Machine-learning estimates, not calculations

antimony(01-15)/tantalum(110) by estimated r2SCAN+rVV10 → ideal work of separation (W_sep) 2.59 J m⁻²